ML estimates for known or invented materials.

We ran ML-DFT (r2SCAN) on monoclinic Ga2 Pd3 Pt2(31-1) [No. 12] and found that its E_surf is 1.35 J/m². When orthorhombic ordered UGa₀.₅Al₁.₅(111) [No. 35] is calculated with ML-DFT (r2SCAN), the E_surf is 1.36 J/m².